Estimates for ideal, clean interfaces

## P6$_3$/mmc ZrNi$_3$ (10-10)/P6$_3$/mmc Ti (0001) junction
surrogate r²SCAN+rVV10 results
work of separation: 5.1 J/m^2

## P63/mmc PtSb(10-10) on Fm-3m KH(100)
surrogate r²SCAN+rVV10 results
remark: this method failed a lab check: work of separation
work of separation: 0.4 J/m^2

## I4/mmm Pa(101) on Fm-3m Co(111)
surrogate r²SCAN+rVV10 results
work of separation: 5.1 J/m^2

## P-4m2 InGaSb$_2$ (112) [zincblende (110)]/Ima2 Ba$_2$In$_2$O$_5$ (100) junction
surrogate r²SCAN+rVV10 results
work of separation: 2 J/m^2

## I4/mmm Dy$_2$O$_2$Te (101)/P4$_2$/mnm MgF$_2$ (110) junction
surrogate r²SCAN+rVV10 results
work of separation: 0.9 J/m^2

## P6$_3$/mmc Ti$_3$Al (10-10)/R-3c Ba$_3$W$_2$O$_9$ (11-20) junction
surrogate r²SCAN+rVV10 results
remark: this method failed a lab check: work of separation
work of separation: 1.7 J/m^2

## C2/c Y$_2$GeO$_5$ (10-1)/Ibam Ba$_2$ZnAs$_2$ (010) junction
surrogate r²SCAN+rVV10 results
work of separation: 1.1 J/m^2

## Cmcm CaTi$_2$O$_4$ (010)/Pna2$_1$ ZnGeN$_2$ (100) junction
surrogate r²SCAN+rVV10 results
remark: this method failed a lab check: work of separation
work of separation: 2.4 J/m^2

## Im-3m Mo(110) on P63/mmc NbSe2(0001)
surrogate r²SCAN+rVV10 results
work of separation: 2.3 J/m^2

## R-3 CaSnF6(01-12) on Pnma SrZnO2(001)
surrogate r²SCAN+rVV10 results
work of separation: 1.4 J/m^2

## Pnma Ir$_3$Si$_4$ (100)/C2/m Y$_2$Si$_2$O$_7$ (110) junction
surrogate r²SCAN+rVV10 results
remark: this method failed a lab check: work of separation
work of separation: 1.3 J/m^2

## Im-3m Nb (110)/P6$_3$/mmc WSe$_2$ (0001) junction
surrogate r²SCAN+rVV10 results
remark: this method failed a lab check: work of separation
work of separation: 1.3 J/m^2

## Fm-3m ZrB$_{12}$ (111)/P-3m1 NiTe$_2$ (0001) junction
surrogate r²SCAN+rVV10 results
work of separation: 1.4 J/m^2

## P6$_3$/mmc Pm (0001)/P-62m Pd$_2$Si (10-10) junction
surrogate r²SCAN+rVV10 results
work of separation: 3.6 J/m^2

## P63/mmc V2AlC(0001) on Pm-3m YZn(100)
surrogate r²SCAN+rVV10 results
work of separation: 3.7 J/m^2

## P-421c Pd4S(100) on I41/amd Sn(100)
surrogate r²SCAN+rVV10 results
work of separation: 2.8 J/m^2

## R-3 ScCl$_3$ (0001)/Fm-3m CaTe (100) junction
surrogate r²SCAN+rVV10 results
work of separation: 0.2 J/m^2

## Pm-3m LaPd$_3$ (110)/Cmcm YSi (111) junction
surrogate r²SCAN+rVV10 results
work of separation: 2.9 J/m^2

## P6$_3$/mmc C (0001)/Fm-3m Pt (111) junction
surrogate r²SCAN+rVV10 results
work of separation: 0.7 J/m^2

## Pnma HfSi (210)/Cmcm Gd$_3$NbO$_7$ (010) junction
surrogate r²SCAN+rVV10 results
remark: this method failed a lab check: work of separation
work of separation: 1.1 J/m^2

## F-43m GaSb (111)A/F-43m ZnTe (111)A junction
surrogate r²SCAN+rVV10 results
work of separation: 0.9 J/m^2

## P6$_3$/mcm Hf$_5$Si$_3$ (10-11)/P6$_3$/mcm Sc$_5$Ge$_3$ (10-10) junction
surrogate r²SCAN+rVV10 results
work of separation: 2.9 J/m^2

## P6$_3$/mmc NiAs (10-10)/P4/mcc TaTe$_4$ (100) junction
surrogate r²SCAN+rVV10 results
work of separation: 0.4 J/m^2

## F-43m GaAs (100)/Pnma Na$_2$S$_5$ (110) junction
surrogate r²SCAN+rVV10 results
work of separation: 0.7 J/m^2

## Pm-3m FeCo (110)/C2/m Lu$_2$Si$_2$O$_7$ (110) junction
surrogate r²SCAN+rVV10 results
remark: this method failed a lab check: work of separation
work of separation: 1.1 J/m^2

## P4/mmm FePt (001)/I-42m Cu$_2$CdSnTe$_4$ (001) junction
surrogate r²SCAN+rVV10 results
remark: this method failed a lab check: work of separation
work of separation: 2.5 J/m^2

## Pnma LaYO$_3$ (100)/P-3m1 La$_2$O$_2$S (0001) junction
surrogate r²SCAN+rVV10 results
work of separation: 1.6 J/m^2

## P4/nmm LaOCl(001) on I-42d CdSnP2(100)
surrogate r²SCAN+rVV10 results
work of separation: 0.4 J/m^2

## P21/m TaS3(10-1) on Pnma Co2Si(100)
surrogate r²SCAN+rVV10 results
work of separation: 2.1 J/m^2

## Pm-3m PbTiO$_3$ (100)/I4/mcm BaTe$_2$ (101) junction
surrogate r²SCAN+rVV10 results
work of separation: 0.7 J/m^2

## Pbam Y$_4$C$_5$ (010)/Fddd TiSi$_2$ (010) junction
surrogate r²SCAN+rVV10 results
work of separation: 2.5 J/m^2

## P4/mmm FePt (001)/Pnma Ni$_2$Si (001) junction
surrogate r²SCAN+rVV10 results
work of separation: 4.3 J/m^2